Neural-network predictions for known or invented materials (not simulated directly).

When amorphous P44B40Si8N8 at 3.048 g/cm³ is calculated with ML-r2SCAN+rVV10 (remark: a learned potential made the glass), the Young's modulus is 253 GPa. We ran ML-r2SCAN+rVV10 on non-crystalline tantalum-nitrogen (68 at.% Ta and 32 at.% N, ρ = 2.397 g/cm³) (remark: a learned potential made the glass) and found that its Young's modulus is 255 GPa. When non-crystalline arsenic-tellurium-selenium (19 at.% As, 32 at.% Te and 49 at.% Se) is calculated with ML-r2SCAN+rVV10 (remark: a learned potential made the glass), the Young's modulus is 16.0 GPa. We ran ML-r2SCAN+rVV10 on non-crystalline Hf₂₈.₁Al₈.₉O₄₉.₈N₁₃.₂ (remark: a learned potential made the glass) and found that its Young's modulus is 162 GPa. We ran ML-r2SCAN+rVV10 on non-crystalline germanium-tellurium-selenium-sulfur (26 at.% Ge, 61 at.% Te, 10 at.% Se and 3 at.% S) (remark: a learned potential made the glass) and found that its Young's modulus is 19.5 GPa. When non-crystalline Zn-W-Ga-Si-O (cation ratio Zn:W:Ga:Si = 35:35:15:15) is calculated with ML-r2SCAN+rVV10 (remark: a learned potential made the glass), the Young's modulus is 52.6 GPa. We ran ML-r2SCAN+rVV10 on amorphous W81Al19 oxynitride with 62% N (remark: a learned potential made the glass) and found that its Young's modulus is 128 GPa. We ran ML-r2SCAN+rVV10 on non-crystalline Zn-Si-Lu-O (cation ratio Zn:Si:Lu = 57:31:12) (remark: a learned potential made the glass) and found that its Young's modulus is 86 GPa.